| Crystal | Functional | Remark | Formation energy [eV/atom] |
|---|---|---|---|
| amorphous Si45Al43La12 oxide | ML-r²SCAN | a learned potential made the glass | -3.11 |
| amorphous Al12S88 | ML-r²SCAN+D3 | a learned potential made the glass | -0.21 |
| Si0.74Ta0.19Al0.07O2.06 glass | ML-r²SCAN | a learned potential made the glass | -2.93 |
| Ge0.08Si0.04Sb0.08S0.8 glass | ML-r²SCAN+D3 | a learned potential made the glass | -0.13 |
| Si0.27Se0.59S0.14 glass | ML-r²SCAN+D3 | a learned potential made the glass | -0.38 |
| amorphous (SiO2)0.78(SrO)0.17(TiO2)0.05 | ML-r²SCAN | a learned potential made the glass | -3.00 |
| Si0.62La0.33Ti0.05O1.835 glass | ML-r²SCAN | a learned potential made the glass | -3.22 |
| La0.52Ga0.48O1.5 glass | ML-r²SCAN | a learned potential made the glass | -2.95 |
| amorphous Al44Si35Y21 oxynitride with 18% N | ML-r²SCAN | a learned potential made the glass | -2.82 |
| amorphous Ge85Ti15 oxynitride with 18% N | ML-r²SCAN | a learned potential made the glass | -1.92 |
| Si0.9Mg0.1O1.9 glass | ML-r²SCAN | a learned potential made the glass | -2.91 |
| Ge0.42Si0.14S0.44 glass | ML-r²SCAN+D3 | a learned potential made the glass | -0.22 |
| La0.71Si0.17Al0.12O1.585 glass | ML-r²SCAN | a learned potential made the glass | -3.47 |
| amorphous Si67Y23La10 oxide | ML-r²SCAN | a learned potential made the glass | -3.20 |
| amorphous Si61Al39 oxynitride with 37% N | ML-r²SCAN | a learned potential made the glass | -2.22 |
| silicon scandium oxynitride glass (Sc/(Si+Sc) = 0.39, N/(N+O) = 0.09) | ML-r²SCAN | a learned potential made the glass | -3.00 |
| silicon strontium titanium oxynitride glass (Sr/(Si+Sr+Ti) = 0.17, Ti/(Si+Sr+Ti) = 0.14, N/(N+O) = 0.07) | ML-r²SCAN | a learned potential made the glass | -2.88 |
| Sr0.5Y0.26Si0.24O1.37 glass | ML-r²SCAN | a learned potential made the glass | -3.30 |
| Si0.53Al0.43Ti0.04O1.785 glass | ML-r²SCAN | a learned potential made the glass | -2.99 |
| Al0.45Ta0.44Si0.11O1.995 glass | ML-r²SCAN | a learned potential made the glass | -3.00 |
| Sb0.49Se0.51 glass | ML-r²SCAN+D3 | a learned potential made the glass | -0.15 |
| silicon tantalum oxynitride glass (Ta/(Si+Ta) = 0.27, N/(N+O) = 0.34) | ML-r²SCAN | a learned potential made the glass | -2.17 |
| silicon aluminum oxynitride glass (Al/(Si+Al) = 0.405, N/(N+O) = 0.3) | ML-r²SCAN | a learned potential made the glass | -2.35 |
| amorphous Al54Si35Ta11 oxide | ML-r²SCAN | a learned potential made the glass | -3.01 |
| silicon magnesium yttrium oxynitride glass (Mg/(Si+Mg+Y) = 0.26, Y/(Si+Mg+Y) = 0.06, N/(N+O) = 0.17) | ML-r²SCAN | a learned potential made the glass | -2.61 |
| lanthanum silicon titanium oxynitride glass (Si/(La+Si+Ti) = 0.36, Ti/(La+Si+Ti) = 0.12, N/(N+O) = 0.31) | ML-r²SCAN | a learned potential made the glass | -2.75 |
| Si0.9Sc0.1O1.95 glass | ML-r²SCAN | a learned potential made the glass | -2.97 |
| Al0.37As0.1Te0.28Se0.25 glass | ML-r²SCAN+D3 | a learned potential made the glass | -0.53 |
| Si0.5Sr0.33Al0.17O1.585 glass | ML-r²SCAN | a learned potential made the glass | -3.13 |
| Si0.07Sb0.33Te0.55S0.05 glass | ML-r²SCAN+D3 | a learned potential made the glass | -0.03 |
| Ge0.13Te0.39S0.48 glass | ML-r²SCAN+D3 | a learned potential made the glass | -0.04 |
| As0.07Sb0.24Te0.69 glass | ML-r²SCAN+D3 | a learned potential made the glass | 0.04 |